Machine-learning estimates, not calculations

the hexagonal Sm(0001)/cubic LaRu2(111) interface was studied in ML-predicted r²SCAN+rVV10, where its interface separation energy equals 2.49 J/m2.
Within ML-predicted r²SCAN+rVV10, the tetragonal TaP(001)/hexagonal Os(0001) interface is found to have an interface separation energy of 6.12 J/m2.
the tetragonal Cr5B3(112)/orthorhombic CuSbS2(001) interface was studied in ML-predicted r²SCAN+rVV10 (remark: this method failed a lab check: work of separation), where its interface separation energy equals 3.16 J/m2.
the cubic PrPt2(110)/cubic Rh(100) interface was studied in ML-predicted r²SCAN+rVV10, where its interface separation energy equals 4.19 J/m2.
P63/mmc Lu(10-11) on P6422 TaSi2(10-10) was studied in ML-predicted r²SCAN+rVV10, where its interface separation energy equals 3.59 J/m2.
Within ML-predicted r²SCAN+rVV10, the cubic ScPt3(100)/cubic LaMg2(100) interface is found to have an interface separation energy of 3.72 J/m2.
Within ML-predicted r²SCAN+rVV10, the orthorhombic MoP2(010)/orthorhombic ZnO2H2(001) interface (remark: this method failed a lab check: work of separation) is found to have an interface separation energy of 1.09 J/m2.
Within ML-predicted r²SCAN+rVV10, Fm-3m TbTe(100) on P63/mmc Cd(0001) is found to have an interface separation energy of 0.78 J/m2.
Within ML-predicted r²SCAN+rVV10, the cubic AuZn(110)/orthorhombic AuSn4(010) interface is found to have an interface separation energy of 1.24 J/m2.
I4/mcm Hf2Ge(112) on Fm-3m K2Pt(111) was studied in ML-predicted r²SCAN+rVV10 (remark: this method failed a lab check: work of separation), where its interface separation energy equals 1.85 J/m2.
the hexagonal Re(0001)/hexagonal Tm(0001) interface was studied in ML-predicted r²SCAN+rVV10, where its interface separation energy equals 3.95 J/m2.
Ce(111) on La2O3(0001) (A-type sesquioxide structure) was studied in ML-predicted r²SCAN+rVV10 (remark: this method failed a lab check: a work of adhesion's change between two substrates), where its work of interfacial separation per unit area equals 1.28 J/m2.
Within ML-predicted r²SCAN+rVV10, the cubic K2PdCl6(110)/cubic Si(111) interface is found to have an interface separation energy of 1.95 J/m2.
Fm-3m Co2MnSi(110) on P63/mmc Ho(10-10) was studied in ML-predicted r²SCAN+rVV10, where its interface separation energy equals 3.36 J/m2.
Within ML-predicted r²SCAN+rVV10, Pbcn FeAl3Si2(001) on Im-3m Ta(100) is found to have an interface separation energy of 4.09 J/m2.
Within ML-predicted r²SCAN+rVV10, the La(111)–HfO2(100) (polar orthorhombic hafnia structure) interface (remark: this method failed a lab check: a work of adhesion's change between two substrates) is found to have a work of interfacial separation per unit area of 1.8 J/m2.